a-Ba₀.₇₇B₀.₂₃OxNy (N/(N+O) = 0.16) was studied in ML-r2SCAN+rVV10 (remark: a learned potential made the glass), where its density equals 5.13 g/cm³.
Within ML-r2SCAN meta-GGA, Ba₅Sr₅Ga₁₀Sb₂ [P6̄m2] is found to have a shear modulus of 24.5 GPa.
Within ML-r2SCAN meta-GGA, the InP (110)/MoIr interface is found to have an interface energy of 0.99 J/m².
TiC3O8 [Ia-3] was studied in ML-r2SCAN meta-GGA (remark: without LO-TO splitting), where its top optical phonon equals 1712 cm-1.
Within ML-r2SCAN+rVV10, 1L WSi₂N₄ contacted by Cu₃Au (111) is found to have a unrelaxed work of separation of 0.45 J/m².
InGaSb (In content 87.5%)/InAlSb (In content 18.75%), pseudomorphic on In₀.₈₇₅Ga₀.₁₂₅Sb(001) was studied in ML-HSE06+SOC (remark: this method failed a lab check), where its hole barrier from the first layer into the second equals 0.20 eV.
C₁₅H₈N₂OS [P2₁] was studied in ML-r2SCAN+rVV10, where its hole mass equals 6.1 m_e.
Sn(100) on Nb2C(01−11) (anti-CdI2 structure) was studied in ML-r2SCAN+rVV10 (remark: this method failed a lab check), where its work of separation equals 2.36 J/m².
Within ML-DFT (PBEsol), LaNi₂SbAs [P4/nmm] is found to have an energy of formation of -0.83 eV/atom.
Al₂₂Sc₂₀Ti₅₈ amorphous alloy was studied in ML-r2SCAN meta-GGA (remark: a learned potential made the glass), where its formation energy equals -0.08 eV/atom.
Within ML-r2SCAN meta-GGA, the (221) surface plane of FeCo₃ [Pm3̄m] is found to have a work function of 4.56 eV.
Within ML-r2SCAN+rVV10, RaCdSiTe₄ [I222] is found to have a predicted band gap of 1.19 eV.
Within ML-r2SCAN+rVV10 with HSE06 band edges, monoclinic ZrO₂ (110) contacted by rhombohedral Ni₃Se₂ (112̄0) (remark: this method failed a lab check) is found to have an electron barrier of 1.85 eV.
MnNiSnMo₃Se₇ [Cmm2] was studied in ML-r2SCAN+rVV10, where its plasma frequency equals 0.91 eV.
Ca₅Ga₁₀Sn₂Mo₃N₂₀ [C2/c] was studied in ML-r2SCAN meta-GGA, where its static permittivity equals 19.8.
Hf4C3Se [R-3m] was studied in ML-r2SCAN meta-GGA, where its shear modulus equals 145 GPa.
P6/mmm SrAg5(10-10) on P63mc ZnS(0001)A [4H polytype] was studied in ML-r2SCAN+rVV10 with HSE06 band edges (remark: this method failed a lab check), where its electron barrier equals 1.46 eV.
Within ML-r2SCAN meta-GGA, Ru3Ca on amorphous Al2O3 with 4.5 O/nm² between them (remark: a learned potential made the glass; this method failed a lab check) is found to have an effective work function of 3.62 eV.
La₅Hf₆Zr₆C₂N₅ [I4/mmm] was studied in ML-r2SCAN meta-GGA, where its predicted band gap equals 0.00 eV.
Within ML-HSE06+SOC, HgMgTe (Hg content 31.25%)/Hg₀.₃₇₅Cd₀.₆₂₅Se₀.₅₆₂₅Te₀.₄₃₇₅, pseudomorphic on CdTe(001) (remark: this method failed a lab check) is found to have an electron barrier from the first layer into the second of -0.97 eV.
the a-ZrO₂–CaSc interface was studied in ML-r2SCAN meta-GGA (remark: a learned potential made the glass), where its unrelaxed work of separation equals 4.05 J/m².
Within ML-HSE06+SOC, AlGaAs (Al content 6.25%)/GaAsSb (Sb content 37.5%), pseudomorphic on GaAs(001) (remark: this method failed a lab check) is found to have an electron barrier from the first layer into the second of 0.08 eV.
Within ML-HSE06+SOC, AlP/AlGaP (Al content 81.25%), pseudomorphic on AlAs₀.₃₇₅P₀.₆₂₅(001) (remark: this method failed a lab check) is found to have a hole barrier from the first layer into the second of -0.12 eV.
Within ML-r2SCAN meta-GGA, Ba₂HfSnO₆ [Fm3̄m] is found to have a mean electron mass of 0.39 m_e.